Approximate values from a learned model

| formula | theory | remark | reversible work per unit area to separate the interface into two free surfaces [J m⁻²] |
|---|---|---|---|
| K(110) on LaScO₃(001) | ML-r2SCAN+rVV10 | this method failed a lab check | 0.4 |
| Re(0001) on ScB₂(10−11) | ML-r2SCAN+rVV10 | this method failed a lab check | 4.0 |
| Os(0001) on MgB₂(10−11) | ML-r2SCAN+rVV10 | this method failed a lab check | 3.9 |
| W(110) on CaMoO₄(112) | ML-r2SCAN+rVV10 | this method failed a lab check | 1.5 |